Calculated results with some random noise added

Formula & Space group & Case & Functional & Remark & Result \\
\hline
4H-silicon carbide & #186 & pair made of Mg substituting for Si and B substituting for Si & approximate HSE06 hybrid DFT & B_Si–Mg_Si can rearrange into a lower defect & transition level above valence band (-1/-2) 1.26 eV \\
rutile GeO2 & P42/mnm & vacancy of Ge next to a vacancy of O & approximate HSE06 hybrid DFT & the host may rearrange around v_Ge–v_O(+1); v_Ge–v_O can rearrange into a lower defect; the host may rearrange around v_Ge(-1); v_Ge can rearrange into a lower defect & binding energy (positive if they attract) (v_Ge(-1) + v_O(+2) → v_Ge–v_O(+1)) 3.13 eV \\
m-hafnia & - & pair made of an O vacancy and Sn substituting for Hf & approximate HSE06 hybrid DFT & - & binding energy (positive if they attract) (between neutral defects) 1.9 eV \\
HZO (HfZrO$_{4}$) & #7 & pair made of Sr substituting for Hf and C substituting for O, chemically ordered alloy & approximate HSE06 hybrid DFT & - & transition level below conduction band (0/-1) 2.46 eV \\
zircon-type hafnium orthosilicate & - & pair made of Y substituting for Hf and Y substituting for Hf & approximate HSE06 hybrid DFT & - & binding energy (positive if they attract) (Y_Hf(0) + Y_Hf(0) → Y_Hf–Y_Hf(0)) 0.36 eV \\
disilicon dinitride oxide (Si$_{2}$N$_{2}$O) & #36 & H interstitial migration, orthorhombic, q=+1 & approximate r2SCAN meta-GGA & - & migration barrier (along [0 0 1]) 1.69 eV \\
α-Al2O3 & R-3c & Hf on Al's site next to N on O's site & approximate HSE06 hybrid DFT & - & binding energy (positive if they attract) (Hf_Al(+1) + N_O(0) → Hf_Al–N_O(+1)) 0 eV \\
zinc(II) oxide (ZnO) & #186 & Pt interstitial migration, wurtzite, q=+1, unpaired electrons: 1 & approximate HSE06 hybrid DFT & - & migration barrier (within the (0 0 1) plane) 0.6 eV \\
AlAs & F-43m & Ca migration by the vacancy mechanism, zinc-blende, on Al's site, paired with a vacancy of Al, charge -4 & approximate r2SCAN meta-GGA & The guest and the vacancy have formal charges of one sign, so they may repel, and be kept together only by the definition; In r2SCAN a form with the empty site further from the guest, or the host further rearranged, lies up to 0.1 eV below the lowest compact form; The r2SCAN search in 216 sites also met a path whose top is at only about 1.5 eV & migration barrier (in all three dimensions) 1.55 eV \\
bixbyite indium(III) oxide & - & pair made of F substituting for O and C substituting for O & approximate HSE06 hybrid DFT & C_O–F_O(+7) may not be converged; the host may rearrange around C_O–F_O(+5); C_O–F_O(+5) may not be converged & transition level above valence band (+7/+5) 0.44 eV \\
zinc-blende SiGe & - & pair made of Sn substituting for Ge and Sn substituting for Ge, chemically ordered alloy & approximate HSE06 hybrid DFT & Sn_Ge–Sn_Ge(0) can rearrange into a lower defect; Sn_Ge(0) can rearrange into a lower defect & binding energy (positive if they attract) (Fermi level at the conduction band's bottom) -0.21 eV \\
hexagonal gallium(III) nitride & - & pair made of a Ga self-interstitial and Sc substituting for Ga & approximate HSE06 hybrid DFT & the host may rearrange around Sc_Ga–Ga_i(-1) & binding energy (positive if they attract) (Sc_Ga(0) + Ga_i(+1) + 2 e⁻ → Sc_Ga–Ga_i(-1)) 1.16 eV \\